6H-SiC(000-1)–Nb2Se interface / ML-r2SCAN with HSE06 band edges (remark: this method failed a lab check) / electron barrier 1.29 eV
Sc6NiSb2 [P-62m, No. 189] / ML-r2SCAN / estimated band gap 0.00 eV
Ca2CdZnS4 [Pmn21], (120) surface / ML-r2SCAN / surface energy 0.47 J/m²
Ba2Sn [Pnma, No. 62], temp. 300 K / ML-r2SCAN / isotopically pure lattice thermal conductivity 0.76 W/(m K)
HfIrSb [F-43m, No. 216], (110) surface / ML-r2SCAN / ionization potential 4.10 eV
Mg8Be4Zn4SnTe17 [R3m, No. 160], interstitial Te (Te_i) diffusion, path: the easiest / ML-HSE06 on a learned potential's paths / migration barrier 0.47 eV
BaP2 [Pna21] / ML-r2SCAN / electronic permittivity 8.7
amorphous ScZnOx (Sc:Zn = 63:37) / ML-r2SCAN+rVV10 (remark: a learned potential made the glass) / density 4.44 g/cm³